Rough figures, taken from calculations and perturbed at random

According to approximate HSE06, the H_i defect paired with Pt substituting for Si at nearest-neighbour distance in silicon has a binding energy when E_F lies at the valence band's top of 0.9 eV.

According to approximate HSE06, an extra H atom between lattice sites with the Zn-on-Ga substitution as its nearest neighbour in In0.5Ga0.5As, with In and Ga in alternate (001) planes (the real alloy is mostly random) has a binding energy evaluated at the valence band's top of 0.69 eV.

At the approximate HSE06 level, substitutional Li on the Zn sublattice next to N on the O site in wurtzite ZnO (remark: Li_Zn probably holds its hole too weakly here) shows a charge-conserving binding energy for Li_Zn(-1) + N_O(0) → Li_Zn–N_O(-1) of 0.32 eV.

At the approximate HSE06 level, the first-neighbour pair formed by an interstitial Cu atom and La at a site normally held by Al in α-Al2O3 (remark: the host may rearrange around La_Al–Cu_i(-1); the host may rearrange around Cu_i(-1)) shows a binding energy (positive if they attract) (La_Al(0) + Cu_i(-1) → La_Al–Cu_i(-1)) of 0.27 eV.

According to approximate HSE06, Y in place of one Sn atom beside substitutional Na on the Sn sublattice in litharge-type SnO has a binding energy (positive if they attract) (Fermi level at the conduction band's bottom) of 0.31 eV.

At the approximate HSE06 level, a single Si atom replacing Al paired with the Al monovacancy at nearest-neighbour distance in wurtzite AlN (remark: v_Al can rearrange into a lower defect) shows an energy released by the reaction Si_Al(+1) + v_Al(-1) → Si_Al–v_Al(0) of 0.82 eV.

According to approximate HSE06, a nearest-neighbor pair of a Sn_Hf substitution and a La_Hf substitution in monoclinic HfO2 (P21/c) has a charge-conserving binding energy for La_Hf(-1) + Sn_Hf(-2) → La_Hf–Sn_Hf(-3) of -0.24 eV.

According to approximate HSE06, substitutional boron on the carbon sublattice paired with magnesium substituting for carbon in diamond has a binding energy evaluated at the conduction band's bottom of -3.55 eV.

According to approximate HSE06, La on Hf's site next to Si on Hf's site in hafnon, HfSiO4 has a charge-conserving binding energy for La_Hf(-1) + Si_Hf(-1) → La_Hf–Si_Hf(-2) of 0.45 eV.

According to approximate HSE06, a nearest-neighbor pair of an O interstitial and a H_i interstitial in Hf0.5Zr0.5O2 in hafnia's polar orthorhombic form, with Hf and Zr in alternate (001) planes has a charge-neutral pair binding energy of 2.74 eV.

At the approximate HSE06 level, the nearest-neighbour pair of an empty Si lattice site and the O_C substitutional defect in 3C-SiC (F-43m) (remark: v_Si(+1) can rearrange into a lower defect; v_Si can rearrange into a lower defect) shows a binding energy for E_F pinned at the valence band's top of 1.83 eV.

At the approximate HSE06 level, Si at a site normally held by N next to O at a site normally held by N in beta-Si3N4 (P63/m) (remark: the host may rearrange around O_N(0)) shows a binding energy (positive if they attract) (between neutral defects) of 2.29 eV.

According to approximate HSE06, the nearest-neighbour configuration of the Ga monovacancy and the N-on-As substitution in zinc-blende GaAs (remark: v_Ga can rearrange into a lower defect) has a binding energy (positive if they attract) (Fermi level at the valence band's top) of 0.16 eV.

At the approximate HSE06 level, a nearest-neighbor pair of substitutional Y on the Zr sublattice and Ga replacing a Zr atom in baddeleyite (ZrO2) (remark: the host may rearrange around Ga_Zr–Y_Zr(0); the host may rearrange around Ga_Zr(+1)) shows a fixed-charge binding energy for Ga_Zr(+1) + Y_Zr(-1) → Ga_Zr–Y_Zr(0) of 0.9 eV.

According to approximate HSE06, C on O's site next to Zn on Ga's site in β-Ga2O3 has an energy lowering upon pairing, C_O(+1) + Zn_Ga(-1) → C_O–Zn_Ga(0) of 0.36 eV.

At the approximate HSE06 level, a complex of magnesium in place of one gallium atom and a missing gallium atom in zinc-blende GaP (remark: Mg_Ga–v_Ga(-1) can rearrange into a lower defect; Mg_Ga–v_Ga can rearrange into a lower defect; v_Ga can rearrange into a lower defect) shows a fixed-charge binding energy for Mg_Ga(-1) + v_Ga(0) → Mg_Ga–v_Ga(-1) of 0.58 eV.

At the approximate HSE06 level, one Ge atom in place of a host Y atom and one Ge atom in place of a host Y atom on neighbouring sites in bixbyite Y2O3 shows a binding energy (positive if they attract) (between neutral defects) of 1.83 eV.

At the approximate HSE06 level, a complex of C substituting for Ge and P in place of one Ge atom in diamond-cubic Ge shows a binding energy of the -1 complex of -0.26 eV.

According to approximate HSE06, P on S's site next to a vacancy of Mo in 2H-MoS2 (P63/mmc) (remark: P_S–v_Mo(-1) can rearrange into a lower defect; P_S–v_Mo can rearrange into a lower defect) has a charge-conserving binding energy for P_S(-1) + v_Mo(0) → P_S–v_Mo(-1) of 0.99 eV.

According to approximate HSE06, an extra O atom between lattice sites in the first coordination shell of Mg on the Zn sublattice in InGaZnO4 (P2/m) (an ordered alloy) has a binding energy (positive if they attract) (Mg_Zn(0) + O_i(+1) → Mg_Zn–O_i(+1)) of 0.48 eV.

According to approximate HSE06, the Fe_Ga-F_i complex in wurtzite GaN (remark: Fe_Ga–F_i can rearrange into a lower defect; F_i can rearrange into a lower defect) has an equilibrium binding energy at the conduction band's bottom of -0.4 eV.

At the approximate HSE06 level, an extra, interstitial hydrogen atom beside carbon in place of one oxygen atom in alpha-quartz SiO2 (P3221) shows a binding energy, neutral complex from neutral partners of 4.87 eV.

At the approximate HSE06 level, interstitial H and N at a site normally held by O on neighbouring sites in rutile GeO2 shows a binding energy (positive if they attract) (N_O(-1) + H_i(+1) → N_O–H_i(0)) of 1.83 eV.